Neural-network predictions for materials that may not exist (not simulated directly)

Formula & Symmetry & Functional & Result \\
\hline
rhombohedral Sr1 Y3 & No. 166 & ML-r2SCAN & plasma frequency 1.62 eV \\
TmNiB4 & Pbam & ML-r2SCAN & plasma frequency 3.17 eV \\
ThCu2Sn3 & P6/mmm & an ML model of the bands' velocities (r2SCAN, with PBEsol's spin-orbit correction) & plasma energy in r2SCAN 4.36 eV \\
Sc5Mn3Ni6Pd3 & C2/m & ML-r2SCAN & plasma frequency 2.41 eV \\
tetragonal Ag1 Al2 Mg1 Zn1 & No. 107 & ML-r2SCAN & plasma frequency 7.01 eV \\
orthorhombic Hf3 Pd2 Pt1 Ru2 Zn4 & No. 25 & ML-r2SCAN & plasma frequency 3.52 eV \\
cubic Pt2 Se4 Te1 & No. 227 & ML-r2SCAN+rVV10 & plasma frequency 2.00 eV \\
Ta3Ga3PdRh10Au3 & P4/mmm & ML-r2SCAN & plasma frequency 2.87 eV \\